README: all listed values are machine-learned estimates of what the stated method would give and should not be cited as calculations or measurements. Some random noise has been added.

If surrogate r2SCAN is used for a layer of Cu(111) on a substrate of RuO2(110) (rutile structure) with N at a dose of 1.1e15 cm^-2 sandwiched between them (remark: not checked against measurements), the resulting interfacial work of separation is 0.2 J/m².
Q: What is the surrogate r2SCAN relaxed separation work for the Ag(111)/Al-ended 211 MAX-type Ti2AlC(0001) junction incorporating Si at a coverage of 0.56 ML (remark: not checked against measurements)? A: 1.5 J/m2.
Method: surrogate r2SCAN+rVV10; property: work of separation (relaxed, with the impurity staying on whichever surface gives the lower energy); structure: the interface between Co(0001) and Al-ended 211 MAX-type V2AlC(0001) containing H at 11.9 atoms per nm² (remark: this method has passed no lab check, and failed one on pairs that react); value: about 2.49 J/m2.
The surrogate r2SCAN value of the interfacial work of separation (both surfaces relaxed, impurity retained by the one that binds it more strongly) for an interface holding 9.3e14 H atoms per square centimetre between Ir(111) and ReB2(10-10) (rhenium diboride structure) (remark: not checked against measurements) is about 2.0 J/m2.
The surrogate r2SCAN+rVV10 prediction for the relaxed work of separation (impurity left on the energetically preferred surface) of Pd(001) in contact with MgO(110) (rock salt structure) across an interface containing 4.0 atoms of H per square nanometre (remark: this method failed a lab check: a work of adhesion's change between two substrates) is 1.9 J/m2.
Q: What is the surrogate r2SCAN+rVV10 relaxed work of separation (cost per unit area of detaching the film, with the impurity on the more favourable face) for an interface holding O at 2/3 monolayer coverage between V(110) and fluorite-type PbF2(111) (remark: this method failed a lab check: a work of adhesion's change between two substrates)? A: about 1.11 J/m².
For the relaxed separation work for Cu(001) deposited over F at a coverage of 0.35 ML on corundum-type Al2O3(0001) (remark: this method failed a lab check: a work of adhesion's change between two substrates), the surrogate r2SCAN+rVV10 value is 1.02 J/m2.
In this work, the relaxed film-substrate work of separation for Ag(111) on OsB2(210) (ruthenium diboride structure) with H at an areal density of 6.3 nm^-2 between them (remark: not checked against measurements) at the surrogate r2SCAN level is about 1.1 J/m².
The value we adopt for the surrogate r2SCAN+rVV10 interfacial work of separation (both surfaces relaxed, impurity retained by the one that binds it more strongly) of Ni(111) bonded to Y2O3(110) (bixbyite structure) with 8.8 atoms of Mg per square nanometre in between (remark: this method failed a lab check: a work of adhesion's change between two substrates) is 1.76 J/m2.
